Values estimated by a neural network for known or invented materials:

Calculations on Al0.625Ga0.375Sb/Al0.0625Ga0.9375As0.4375Sb0.5625 on Al0.0625Ga0.9375Sb(110) with ML-HSE06 + spin-orbit coupling (remark: this method failed a lab check) yield a conduction band offset (Al0.0625Ga0.9375As0.4375Sb0.5625 relative to Al0.625Ga0.375Sb) of -0.94 eV.

With ML-r2SCAN+rVV10 with HSE06 band edges, we obtain for Pnma BaBr2(001) on P63/mmc MoTe2(0001) a valence band offset (BaBr2 relative to MoTe2) of -1.33 eV.

Calculations on an Al(111) coating on Ti-ended tetragonal perovskite-type PbTiO3(100) with ML-r2SCAN+rVV10 with HSE06 band edges yield an Ec − EF at the interface of 0.43 eV.

With ML-r2SCAN+U, we obtain for NaCoInF6 [P-31c, No. 163] (remark: without LO-TO splitting) a maximum zone-center phonon frequency (no LO-TO splitting) of 508 cm-1.

With ML-r²SCAN, we obtain for amorphous SiO2/HfO2 with a dipole layer of Ce oxide (3.6×10¹⁴ cations/cm²) (remark: a learned potential made the glass; this method failed a lab check; the HfO2 is largely crystalline) a ΔVth of -0.486 V.

With ML-r2SCAN+U, we obtain for SrFeInO4 [Cmcm] an average electron effective mass of 0.42 m₀.

With ML-r2SCAN with HSE06's shift, we obtain for amorphous Te79Zn15Ge6 oxide (remark: a learned potential made the glass; this method failed a lab check) a predicted Eg (Tauc) of 3.67 eV.

With ML-HSE06 + spin-orbit coupling, we obtain for the Cd0.625Zn0.375Se/In0.5Al0.5As0.625Sb0.375 interface, (001) orientation, at the in-plane lattice constant of MgSe0.6875Te0.3125 (remark: this method failed a lab check) a conduction band offset (In0.5Al0.5As0.625Sb0.375 relative to Zn0.375Cd0.625Se) of 0.45 eV.

Calculations on the (11-21) face of Ta6SiN2 [P-31m, No. 162] with ML-PBEsol yield an E_vac − EF of 4.39 eV.

With ML-r2SCAN+rVV10, we obtain for an YCuS2(100) (Pnma)/AlAs(110) (F-43m) junction (remark: this method failed a lab check) a work of separation W_sep of 0.72 J/m^2.

Calculations on amorphous Ge–Si–Se (18 at.% Ge, 39 at.% Si and 43 at.% Se) with ML-r2SCAN with HSE06's shift (remark: a learned potential made the glass; this method failed a lab check) yield a predicted Eg (Tauc) of 1.45 eV.

Calculations on WSSe monolayer (Se side down) contacted by TiS2 with ML-r2SCAN+rVV10 yield a work of separation without relaxation of 0.30 J/m^2.

With ML-HSE06 + spin-orbit coupling, we obtain for the In0.625Ga0.375As0.875P0.125/InP0.25As0.75 interface, (110) orientation, at the in-plane lattice constant of Si (remark: this method failed a lab check) a conduction band offset (InAs0.75P0.25 relative to In0.625Ga0.375As0.875P0.125) of -0.18 eV.

Calculations on Sc2Cu2Sn2IrRh [F-43m, No. 216] with ML-r²SCAN yield a plasma energy of 4.27 eV.

With ML-HSE06, we obtain for F on O's site in Na4UO5 [I4/m] (remark: further charges may be stable) an acceptor level (0/-) above Ev of 3.99 eV.

Calculations on Li4MgGe2Se7 [Cc, No. 9] with ML-r2SCAN+rVV10 yield a lattice contribution to the thermal conductivity at 300 K (directional average, single isotope per element, r2SCAN + BTE) of 2.52 W m-1 K-1.

With ML-r²SCAN, we obtain for the (121) face of HfO2 [Pbca, No. 61] an E_vac − E_VBM of 7.07 eV.

Calculations on La2BiIrO6 [R-3, No. 148] with ML-r²SCAN yield a shear elastic modulus of 41.0 GPa.

Calculations on Cu2I(OH)3 in bilayer form with ML-r2SCAN+rVV10 (remark: this method failed a lab check) yield an ideal work of separation of 0.606 J/m^2.

Calculations on a HoAs(100) (Fm-3m)/HfS2(0001) (P-3m1) junction with ML-r2SCAN+rVV10 (remark: this method failed a lab check) yield a work of separation W_sep of 0.50 J/m^2.

With ML-r²SCAN, we obtain for Ta4Nb3Au [P4/mmm, No. 123] a shear elastic modulus of 57 GPa.

Calculations on the (110) face of Ba8As5Br [I-4, No. 82] with ML-r2SCAN+rVV10 yield a surface energy γ of 0.69 J/m^2.

With ML-HSE06 + spin-orbit coupling, we obtain for the In0.1875Al0.0625Ga0.75Sb/In0.25Al0.75As0.75Sb0.25 interface, (001) orientation, at the in-plane lattice constant of In0.5Al0.5Sb (remark: this method failed a lab check) a valence band offset (In0.1875Al0.0625Ga0.75Sb relative to In0.25Al0.75As0.75Sb0.25) of 0.39 eV.

With ML-r²SCAN, we obtain for the (31-1) face of CuAl3O5 [P21/c, No. 14] an E_vac − E_VBM of 4.71 eV.